crystal  space group  theory  mean longitudinal polar phonon [meV]
Ba3Nb4O13  C2/c  ML-r2SCAN meta-GGA  54.9
Ca2CdSb2  Cmc21  ML-r2SCAN+rVV10 and r2SCAN  21.3
LiMn4Cd2IO11  P-4  ML-r2SCAN meta-GGA  55.3
Ra3V4O13  C2/c  ML-r2SCAN meta-GGA  34.0
Cs2AgVO4  P21/m  ML-r2SCAN meta-GGA  26.1
CsInSiO4  R3  ML-r2SCAN meta-GGA  38.2
K2Te  P63/mmc  ML-r2SCAN+rVV10 and r2SCAN  15.7
ordered MoSe0.5S1.5  Pm  ML-r2SCAN+rVV10 and r2SCAN  38.5
AuNdO3  R-3  ML-r2SCAN meta-GGA  47.5
AlOCl  R-3m  ML-r2SCAN+rVV10 and r2SCAN  76.3
AgAsS2  R-3  ML-r2SCAN meta-GGA  22.9
Ba2SbGaS5  Cmc21  ML-r2SCAN+rVV10 and r2SCAN  25.8
Tl2VO4(PO4)  I-4m2  ML-r2SCAN meta-GGA  45.7
LiCuIn2Te4  Pc  ML-r2SCAN+rVV10 and r2SCAN  21.6
SrMg3GeN4  P42/m  ML-r2SCAN meta-GGA  54.6
K2Zn2Ca2Si3O11  Imma  ML-r2SCAN meta-GGA  55.6
TlYS2  R-3m  ML-r2SCAN+rVV10 and r2SCAN  29.2
Ca3P14  P21/c  ML-r2SCAN+rVV10 and r2SCAN  19.4
Na2Sr10Li3O10F5  R-3m  ML-r2SCAN meta-GGA  51.9
AuAlS2  P63/mmc  ML-r2SCAN meta-GGA  48.0
ScTlInRhS6  Pn-3m  ML-r2SCAN+rVV10 and r2SCAN  27.2
CrSi17N24  Pm  ML-r2SCAN meta-GGA  107.3
Li2PdO2  Immm  ML-r2SCAN meta-GGA  73.0
CuZn2AlS4  I-42m  ML-r2SCAN meta-GGA  44.7